ML estimates for possibly hypothetical materials:

With ML-HSE06, we obtain for KAgW₂Se₇(1 1 3) surface (space group Aea2, No. 41) (from the bulk band edges) an E_vac − E_VBM of 5.40 eV.
With ML-r2SCAN, we obtain for SrMgIn₂O₅(1 0 2) surface (space group Pnnm, No. 58) (from the bulk band edges) an E_vac − E_VBM of 5.44 eV.